Properties predicted by machine learning (not first-principles results)

According to ML-r2SCAN+rVV10, As8Ba4FeS2Se20Si (C2) has a specific isochoric heat capacity c_v at T = 298 K of 0.294 kJ/(kg K). According to ML-r2SCAN+U, Mg2O6SbV (P21/c) has a specific isochoric heat capacity c_v at T = 298 K of 0.583 kJ/(kg K). At the ML-r²SCAN level, Al3BCa4O8 (Pmn21) shows a specific isochoric heat capacity c_v at T = 298 K of 0.770 kJ/(kg K). According to ML-r²SCAN, CCoMnO (F-43m) has a specific isochoric heat capacity c_v at T = 298 K of 0.544 kJ/(kg K). According to ML-r2SCAN+rVV10, SnP3 (tin triphosphide) (Cm) has a specific isochoric heat capacity c_v at T = 298 K of 0.415 kJ/(kg K). According to ML-r²SCAN, Cu2O3Sr2 (C2/m) has a specific isochoric heat capacity c_v at T = 298 K of 0.422 kJ/(kg K). At the ML-r²SCAN level, Gd2Hf2O7 (gadolinium hafnate) (C2/m) shows a specific isochoric heat capacity c_v at T = 298 K of 0.277 kJ/(kg K). According to ML-r²SCAN, NbVMoO6 (C2/c) has a specific isochoric heat capacity c_v at T = 298 K of 0.503 kJ/(kg K). At the ML-r²SCAN level, CrFMo2O7 (P2/c) shows a specific isochoric heat capacity c_v at T = 298 K of 0.524 kJ/(kg K). At the ML-r2SCAN+U level, MnNa2O2 (P-3m1) shows a specific isochoric heat capacity c_v at T = 298 K of 0.812 kJ/(kg K). According to ML-r²SCAN, As2Be2Sr (P-3m1) has a specific isochoric heat capacity c_v at T = 298 K of 0.420 kJ/(kg K). According to ML-r²SCAN, La2LiNaTe4 (R-3m) has a specific isochoric heat capacity c_v at T = 298 K of 0.238 kJ/(kg K). According to ML-r2SCAN+U, RaCo(PO4)2 (R-3) has a specific isochoric heat capacity c_v at T = 298 K of 0.419 kJ/(kg K). According to ML-r²SCAN, Ag2CdSiTe4 (I-42m) has a specific isochoric heat capacity c_v at T = 298 K of 0.221 kJ/(kg K). According to ML-r²SCAN, MnO5SSm2Sr2 (Pm) has a specific isochoric heat capacity c_v at T = 298 K of 0.370 kJ/(kg K). At the ML-r²SCAN level, LaSF (R-3m) shows a specific isochoric heat capacity c_v at T = 298 K of 0.363 kJ/(kg K). According to ML-r²SCAN, BiCs2F6Na (Fm-3m) has a specific isochoric heat capacity c_v at T = 298 K of 0.384 kJ/(kg K). At the ML-r²SCAN level, CaGeSn (Cmcm) shows a specific isochoric heat capacity c_v at T = 298 K of 0.311 kJ/(kg K). According to ML-r2SCAN+rVV10, ErKSe2 (R-3m) has a specific isochoric heat capacity c_v at T = 298 K of 0.264 kJ/(kg K). According to ML-r²SCAN, InLaNdO20Tc4Y (C2/c) has a specific isochoric heat capacity c_v at T = 298 K of 0.436 kJ/(kg K). According to ML-r2SCAN+rVV10, Rb3Nb2Br9 (P63/mmc) has a specific isochoric heat capacity c_v at T = 298 K of 0.290 kJ/(kg K). At the ML-r²SCAN level, SrDy2S4 (Pnma) shows a specific isochoric heat capacity c_v at T = 298 K of 0.301 kJ/(kg K). According to ML-r²SCAN, Ba3Ge2 (P4/mbm) has a specific isochoric heat capacity c_v at T = 298 K of 0.220 kJ/(kg K). According to ML-r2SCAN+rVV10, Cu3MnNa10SSe8 (Pmn21) has a specific isochoric heat capacity c_v at T = 298 K of 0.478 kJ/(kg K).